Estimated by a model fitted to DFT

Within estimated r²SCAN+rVV10, I4/mmm ZrAl3(101) on P63/mmc WB2(0001) is found to have a work of separation of 4.21 J/m².
BeSe(100) grown on ScNbO4(110) was studied in estimated r²SCAN+rVV10, where its work of separation equals 1.43 J/m².
ZrPtGe(001) grown on Nb4AlC3(0001) was studied in estimated r²SCAN+rVV10, where its work of separation equals 4.07 J/m².
Hf2Si(001) grown on ZrRu(100) was studied in estimated r²SCAN+rVV10, where its work of separation equals 5.83 J/m².
Within estimated r²SCAN+rVV10, Zr5Al3C(10-10) grown on NdS2(010) (remark: this method failed a lab check: work of separation) is found to have a work of separation of 2.09 J/m².
MoP(10-10) grown on PdSi(101) was studied in estimated r²SCAN+rVV10, where its work of separation equals 1.87 J/m².
Fm-3m TiN(100) on P42/mnm FeGa3(001) was studied in estimated r²SCAN+rVV10 (remark: this method failed a lab check: work of separation), where its work of separation equals 1.45 J/m².
Ni3S2(10-11) grown on Ag(110) was studied in estimated r²SCAN+rVV10, where its work of separation equals 1.42 J/m².
CuGaTe2(110) grown on ZnSnAs2(110) was studied in estimated r²SCAN+rVV10, where its work of separation equals 1.24 J/m².
Within estimated r²SCAN+rVV10, PdSb2(110) grown on YH2(111) is found to have a work of separation of 1.63 J/m².
Within estimated r²SCAN+rVV10, CuAl(001) grown on TiNiSn(110) (remark: this method failed a lab check: work of separation) is found to have a work of separation of 2.83 J/m².
Within estimated r²SCAN+rVV10, V3Ge(111) grown on Nb4O5(201) is found to have a work of separation of 3.08 J/m².
Within estimated r²SCAN+rVV10, Sm2O2Te(101) grown on ThO2(111) is found to have a work of separation of 0.95 J/m².
Within estimated r²SCAN+rVV10, CrO2(110) grown on NiAl(110) is found to have a work of separation of 2.23 J/m².
Within estimated r²SCAN+rVV10, Cu(111) grown on Zn2V2O7(110) (remark: this method failed a lab check: work of separation) is found to have a work of separation of 0.89 J/m².
Cu3Sn(021) grown on SrS(100) was studied in estimated r²SCAN+rVV10 (remark: this method failed a lab check: work of separation), where its work of separation equals 0.88 J/m².
Ag(111) grown on V3Si(111) was studied in estimated r²SCAN+rVV10, where its work of separation equals 2.55 J/m².
PtGe(001) grown on NdHg(110) was studied in estimated r²SCAN+rVV10, where its work of separation equals 2.36 J/m².
Within estimated r²SCAN+rVV10, Cmcm TaB(010) on F-43m CdTe(110) (remark: this method failed a lab check: work of separation) is found to have a work of separation of 2.21 J/m².
Be(0001) grown on TaP(101) was studied in estimated r²SCAN+rVV10, where its work of separation equals 2.8 J/m².
TaB2(0001) grown on TmIn3(111) was studied in estimated r²SCAN+rVV10, where its work of separation equals 3.61 J/m².
ZrNi3(0001) grown on AlP(111)B was studied in estimated r²SCAN+rVV10 (remark: this method failed a lab check: work of separation), where its work of separation equals 2.61 J/m².
a Na(110) coating on ZrSiO4(100) (zircon type) was studied in estimated r²SCAN+rVV10 (remark: this method failed a lab check: a work of adhesion's change between two substrates), where its work of separation equals 0.72 J/m².
Within estimated r²SCAN+rVV10, YPt3(100) grown on Zn(0001) is found to have a work of separation of 3.32 J/m².